a-Se72As22Si6 by an ML model of a learned potential → mass density (ρ) 4.0 g cm⁻³
amorphous Si55Ti35Co10 oxide by ML-r2SCAN with HSE06's shift (remark: a learned potential made the glass; this method failed a lab check) → estimated band gap energy by the Tauc method 4.6 eV
Tl4CaU3O12 (Im-3m) by ML-r²SCAN → CBM effective mass 17 m0
orthorhombic Mn7SiO16(010) surface (Cmmm) by ML-r²SCAN → ionisation energy 7.4 eV